About these data: all values are estimated by a machine-learned model of the named method and are neither calculated nor measured. Some random noise has been added.

System: a single Mn interstitial at an interface site in the Sr/Si(110) stack (remark: an idealized interface); functional: surrogate r2SCAN; bulk-to-interface segregation energy: -2.3 eV.
According to surrogate r2SCAN, the interfacial segregation energy for an interstitial Nb atom sitting between the PdGa5 film and the Si(001) surface (remark: an idealized interface) equals -1.8 eV.
Applied to one Se atom in place of a host Si atom at the interface of PdSi (MnP type) on Si(110) (remark: an idealized interface), surrogate r2SCAN gives the segregation energy (best interface site versus semiconductor bulk, negative values favour pile-up) as -2.2 eV.
Surrogate r2SCAN predicts the segregation energy (minimum dopant energy over interface sites minus its energy within the semiconductor) for the As-on-Si substitution at the junction of BaSi and Si(001) (remark: an idealized interface) to be -1.7 eV.
In this work, the dopant segregation energy (best interface site relative to the semiconductor interior, negative if the interface is preferred) for an interface between HfRh (relaxed from COD 1522742) and Ge(001) containing a single vanadium interstitial (remark: an idealized interface) at the surrogate r2SCAN level is -1.8 eV.
For Mn at an interstitial site at the Zr2Si/Ge(111) interface (remark: an idealized interface), we find the surrogate r2SCAN segregation energy (energy change on moving the dopant from inside the semiconductor to its most stable interface site) to be -3.0 eV.
Estimated segregation energy per dopant atom for a single Hf interstitial at the interface of HfGe (FeB type) on Si(001) (remark: an idealized interface) (surrogate r2SCAN): about -3.66 eV.
The interface segregation energy for a substitutional In atom at the Cr (bcc)/Si(001) interface (remark: an idealized interface), according to surrogate r2SCAN, is -0.9 eV.
As for the Cl_i defect where Rh meets Si(111) (remark: an idealized interface), the interfacial segregation energy (energy at the preferred interface site, taking the semiconductor interior as zero) with surrogate r2SCAN comes out at -3.4 eV.
With the surrogate r2SCAN functional, the interface segregation energy (lowest-energy interface site minus semiconductor bulk site) for the amorphous La0.6Sc0.4O1.5/SiGe(001) interface with C occupying one Si site (remark: an idealized interface; a learned potential made the glass) works out to -0.9 eV.
At the surrogate r2SCAN level, the segregation energy per atom (most stable interface position minus a position inside the semiconductor) for substitutional Mg on the Si site at the interface of Nb3Ir on Si(111) (remark: an idealized interface) is about -3.45 eV.
In this work, the segregation energy (dopant energy at the best interface site minus that inside the semiconductor) for vanadium at an interstitial site at the boundary between Si(001) and a film of YGe (CrB type) (remark: an idealized interface) at the surrogate r2SCAN level is about -0.68 eV.
Note on Zr at an interstitial site placed at the Yb-on-Si(001) interface (remark: an idealized interface): interfacial segregation energy with surrogate r2SCAN is -0.2 eV.
When the Zn-on-Ge substitution at the interface of Cu on Ge(110) (remark: an idealized interface) is treated with surrogate r2SCAN, the segregation energy per dopant atom is -0.63 eV.
As for the HfGe (FeB type)/Si(110) heterointerface hosting Al at a site normally held by Si (remark: an idealized interface), the bulk-to-interface segregation energy with surrogate r2SCAN comes out at -1.45 eV.
The predicted segregation energy per atom (most stable interface position minus a position inside the semiconductor) for the Mo_i defect in the interfacial region of Pt5Ga3/Ge(001) (remark: an idealized interface), using surrogate r2SCAN, is -2.0 eV.
For the segregation energy (dopant energy at the best interface site minus that inside the semiconductor) for substitutional Si on the Ge site at the junction of Au and Ge(110) (remark: an idealized interface), the surrogate r2SCAN value is -0.4 eV.
Surrogate r2SCAN | an extra Au atom between lattice sites in the interfacial region of ScSi (CrB type)/Si(111) (remark: an idealized interface) | segregation energy (best interface site versus semiconductor bulk, negative values favour pile-up) | -1.8 eV
